These calculated values have been blurred a little, so none is exact

{"formula": "o-hafnium dioxide", "sg": "Pca2_1", "case": "Y replacing Hf complexed with Si replacing Hf", "xc": "approximate HSE", "remark": "the host may rearrange around Si_Hf–Y_Hf(+2); the host may rearrange around Y_Hf(+1)", "binding energy (> 0 is attractive) for Si_Hf^{+1} + Y_Hf^{+1} -> (Si_Hf-Y_Hf)^{+2} [eV]": 0.45}
{"formula": "cubic silicon carbide (SiC)", "sg": "F-43m", "case": "diffusion of the P_Si-V_Si complex, 3C, net charge 0, unpaired electrons: 1", "xc": "approximate HSE", "migration barrier in all three dimensions [eV]": 4.44}
{"formula": "cubic Ge1 Si1", "sg": "F-43m", "case": "Zr_i migration, ordered zinc-blende, net charge 0, unpaired electrons: 2", "xc": "approximate HSE", "migration barrier in all three dimensions [eV]": 2.64}
{"formula": "hexagonal tungsten disulphide (WS2)", "sg": "P6_3/mmc", "case": "P_i migration, bulk 2H, singly negative", "xc": "approximate r²SCAN", "migration barrier in the (0 0 1) plane [eV]": 2.6}
{"formula": "β-silicon nitride", "sg": "P6_3/m", "case": "O interstitial complexed with O replacing N", "xc": "approximate HSE", "remark": "the host may rearrange around O_N(-3); some electrons of O_N(-3) may be the host's own; the host may rearrange around O_i(-2)", "binding energy (> 0 is attractive) for Fermi energy at the conduction band edge [eV]": -0.89}
{"formula": "Si2N2O", "sg": "Cmc21", "case": "B migration by the interstitial mechanism, orthorhombic, charge -1", "xc": "approximate r²SCAN", "migration barrier in the (0 0 1) plane [eV]": 3.12}
{"formula": "2H-MoS2", "sg": "P63/mmc", "case": "Cl on S's site next to W on Mo's site", "xc": "approximate HSE", "transition level ε(0/+1) measured from the VBM [eV]": 0.89}
{"formula": "ZrSiO4", "sg": "I41/amd", "case": "F on O's site next to N on O's site", "xc": "approximate HSE", "remark": "the host may rearrange around F_O–N_O(-2); the host may rearrange around F_O(-1)", "binding energy (> 0 is attractive) for F_O^{-1} + N_O^{-1} -> (F_O-N_O)^{-2} [eV]": -0.44}
{"formula": "baddeleyite (zirconium oxide)", "case": "Y replacing Zr complexed with Mg replacing Zr", "xc": "approximate HSE", "transition level ε(-3/-1) measured down from the CBM [eV]": 4.08}
{"formula": "hexagonal lanthanum(III) oxide", "sg": "P-3m1", "case": "O interstitial complexed with Y replacing La", "xc": "approximate HSE", "binding energy (> 0 is attractive) for neutral defects [eV]": 0.06}
{"formula": "magnesia (MgO)", "case": "B replacing Mg complexed with Al replacing Mg", "xc": "approximate HSE", "remark": "Al_Mg–B_Mg can rearrange into a lower defect", "binding energy (> 0 is attractive) for Al_Mg^{+1} + B_Mg^{+1} -> (Al_Mg-B_Mg)^{+2} [eV]": 0.3}
{"formula": "quartz (silicon dioxide)", "sg": "P3_221", "case": "Ga replacing Si complexed with Ga replacing Si", "xc": "approximate HSE", "transition level ε(-1/0) measured from the VBM [eV]": 1.09}